- Be3Te4I2 (C2/c, No. 15), vacancy on the Be sublattice: ML-r2SCAN+rVV10 with HSE06 band edges (remark: further charges may be stable) ε(0/-) − Ev 0.57 eV
- Zn2Si2SbAs3 (C2, No. 5), C substitutional on Sb: ML-HSE06 (remark: further charges may be stable) ε(0/-) − Ev 0.01 eV
- Ba3Sr2Cr2Bi2O13 (P2_1/c, No. 14), F substitutional on O: ML-HSE06 (remark: further charges may be stable) ε(0/-) − Ev 1.73 eV
- BaZn2(PO4)2 (P21/c), In on Zn's site: ML-r2SCAN with HSE06 band edges (remark: further charges may be stable) ε(0/-) − Ev 4.43 eV
- Be2SnSiAs4 (I-4), Sb on Sn's site: ML-HSE06 (remark: further charges may be stable) ε(0/-) − Ev 1.47 eV
- Zn3TeS2 (Cc, No. 9), N substitutional on Te: ML-r2SCAN with HSE06 band edges (remark: further charges may be stable) ε(0/-) − Ev 0.07 eV
- Ge3Sb4 (P31c, No. 159), Al substitutional on Ge: ML-r2SCAN with HSE06 band edges (remark: further charges may be stable) ε(0/-) − Ev 0.00 eV
- AgMg2GaS4 (I-42m, No. 121), Cl substitutional on S: ML-DD-RSH-CAM (remark: further charges may be stable) ε(0/-) − Ev 3.60 eV
- CaAl2As2 (R-3m), Sn on As's site: ML-r2SCAN with HSE06 band edges (remark: further charges may be stable) ε(0/-) − Ev 0.02 eV
- LuBiO3 (Pnma, No. 62), N substitutional on O: ML-r2SCAN with HSE06 band edges (remark: further charges may be stable) ε(0/-) − Ev 0.93 eV
- CaCu2S2 (P-3m1, No. 164), Co substitutional on Ca: ML-r2SCAN with HSE06 band edges (remark: further charges may be stable) ε(0/-) − Ev 1.45 eV
- Sr2BN2F (Pnma, No. 62), Mo substitutional on B: ML-r2SCAN with HSE06 band edges (remark: further charges may be stable) ε(0/-) − Ev 2.98 eV
- Co2O3 (Fdd2), N on O's site: ML-HSE06 (remark: further charges may be stable) ε(0/-) − Ev 1.60 eV
- Mg3SbP (P6_3cm, No. 185), C substitutional on P: ML-DD-RSH-CAM (remark: further charges may be stable) ε(0/-) − Ev 0.09 eV
- CuZn2GaS4 (I-42m), Cu on Zn's site: ML-DD-RSH-CAM (remark: further charges may be stable) ε(0/-) − Ev 1.66 eV
- MgGeN2 (Pna2_1, No. 33), Li substitutional on Mg: ML-r2SCAN with HSE06 band edges (remark: further charges may be stable) ε(0/-) − Ev 1.04 eV
- GaN (F-43m, No. 216), antisite N on the Ga sublattice: ML-r2SCAN with HSE06 band edges (remark: further charges may be stable) ε(0/-) − Ev 2.33 eV
- Cu2MgSiSe2S2 (Fmm2, No. 42), Al substitutional on Si: ML-r2SCAN with HSE06 band edges (remark: further charges may be stable) ε(0/-) − Ev 0.14 eV
- Hf2N2Se (P63/mmc), Al on Hf's site: ML-r2SCAN with HSE06 band edges (remark: further charges may be stable) ε(0/-) − Ev 0.00 eV
- CaGa2S4 (P21/c), S on Ca's site: ML-DD-RSH-CAM (remark: further charges may be stable) ε(0/-) − Ev 2.04 eV
- Al4Sn2Te10MoO3 (Cmcm, No. 63), Fe substitutional on Sn: ML-r2SCAN with HSE06 band edges (remark: further charges may be stable) ε(0/-) − Ev 0.37 eV
- MgGa2SiP4 (I-4, No. 82), vacancy on the P sublattice: ML-DD-RSH-CAM (remark: further charges may be stable) ε(0/-) − Ev 1.41 eV
- Mg2AlSbO6 (R-3, No. 148), vacancy on the Al sublattice: ML-DD-RSH-CAM (remark: further charges may be stable) ε(0/-) − Ev 3.09 eV
- LaSi2P6 (Cmc21), Ru on P's site: ML-r2SCAN with HSE06 band edges (remark: further charges may be stable) ε(0/-) − Ev 0.85 eV
- SrAu2O4 (I4_1/a, No. 88), Mg substitutional on O: ML-DD-RSH-CAM (remark: further charges may be stable) ε(0/-) − Ev 2.92 eV
- Ag2InAlTe4 (I-4), Ag vacancy: ML-r2SCAN+rVV10 with HSE06 band edges (remark: further charges may be stable) ε(0/-) − Ev 0.04 eV
- Pr3ONTe2 (C2/m, No. 12), As substitutional on Te: ML-DD-RSH-CAM (remark: further charges may be stable; 4f levels left out) ε(0/-) − Ev 0.90 eV
- Si5O(PO4)6 (R-3, No. 148), N substitutional on O: ML-r2SCAN with HSE06 band edges (remark: further charges may be stable) ε(0/-) − Ev 2.65 eV
- CoAlO2 (P6_3/mmc, No. 194), H at an interstitial site: ML-DD-RSH-CAM (remark: further charges may be stable) ε(0/-) − Ev 2.85 eV
- PtGeSe (Pca2_1, No. 29), N substitutional on Se: ML-r2SCAN with HSE06 band edges (remark: further charges may be stable) ε(0/-) − Ev 0.46 eV
- Ti2Al2W2O13 (I-4, No. 82), vacancy on the Ti sublattice: ML-HSE06 (remark: further charges may be stable) ε(0/-) − Ev 1.60 eV
- Cu2CdGeS4 (Pbcn, No. 60), Sb substitutional on Ge: ML-HSE06 (remark: further charges may be stable) ε(0/-) − Ev 1.30 eV